These calculated values have been blurred a little, so none is exact

{"compound": "hexagonal La2O3", "space_group": "P-3m1", "system": "complex of Ge incorporated on the La sublattice and Zr incorporated on the La sublattice (Ge_{La}–Zr_{La})", "method": "approximate HSE", "remark": "Ge_La–Zr_La(0) has rearranged away from the named sites; the host may rearrange around Ge_La–Zr_La(0)", "transition level above valence band (0/-2) [eV]": 4.32}
{"compound": "4H-SiC", "space_group": "P63mc", "system": "complex of Mg incorporated on the Si sublattice and N incorporated on the C sublattice (Mg_{Si}–N_{C})", "method": "approximate HSE", "transition level above valence band (0/-1) [eV]": 1.42}
{"compound": "α-Al2O3", "space_group": "R-3c", "system": "vacancy on the O sublattice (V_{O})", "method": "approximate HSE", "transition level above valence band (0/-2) [eV]": 7.58}
{"compound": "wurtzite GaN", "space_group": "P63mc", "system": "C on Ga's site next to C on N's site", "method": "approximate HSE", "remark": "the host may rearrange around C_Ga–C_N(+4); C_Ga–C_N(+4) may not be converged; the host may rearrange around C_Ga–C_N(+3)", "transition level above valence band (+4/+3) [eV]": 0.08}
{"compound": "monoclinic Ga2O3", "system": "complex of Fe incorporated on the Ga sublattice and Zr incorporated on the Ga sublattice (Fe_{Ga}–Zr_{Ga})", "method": "approximate HSE", "transition level above valence band (+1/0) [eV]": 3.42}
{"compound": "HfO2", "space_group": "Pca21", "system": "N on O's site next to Si on Hf's site", "method": "approximate HSE", "remark": "some electrons of N_O–Si_Hf(-3) may be the host's own; N_O–Si_Hf(-6) may not be converged; some electrons of N_O–Si_Hf(-6) may be the host's own", "transition level above valence band (-3/-6) [eV]": 5.41}
{"compound": "molybdenite (MoS2)", "space_group": "P63/mmc", "system": "complex of Se incorporated on the S sublattice and a vacancy on the Mo sublattice (Se_{S}–V_{Mo})", "method": "approximate HSE", "transition level above valence band (-1/-2) [eV]": 0.25}
{"compound": "ZrSiO4", "space_group": "I41/amd", "system": "vacancy of Si next to interstitial H", "method": "approximate HSE", "remark": "the host may rearrange around v_Si–H_i(0)", "transition level above valence band (0/-3) [eV]": 3.19}